A fitted model's guesses for real and hypothetical materials (not calculations):

compound & space group & system & functional & remark & result \\
\hline
Sr-Mg-Ag compound SrMgAg & P$\bar{6}$2m, no. 189 & (10$\bar{1}$0) facet & ML-DFT (r2SCAN) & - & surface energy σ 0.66 J/m^2 \\
non-crystalline 42.3Ta$_{2}$O$_{5}$-20.3Ga$_{2}$O$_{3}$-37.4WO$_{3}$ (mol%) & - & - & ML-r2SCAN+rVV10 & a learned potential made the glass & Young's modulus 65 GPa \\